Estimates, from a fitted model

For each compound: ML-estimated volume per atom [Å³ per atom]; ML-estimated heat conductivity [W/(m K)]; ML-estimated bulk modulus K [GPa]
GdAgAs1.96P0.04 (P4/nmm, #129), 21 11 80
Al3F3H14P2S15, 16.2 1.4 15
Al6AsRh6, 13.7 29 190
Al3In7PrSb11, 31 1.7 51
AuBaSn, 30 4.4 47
Al5Ga3, 17.5 110 72
Mn3Si5, 12.1 7.4 150
Sr2ZnAs2 (Cmc21), 27 1.5 48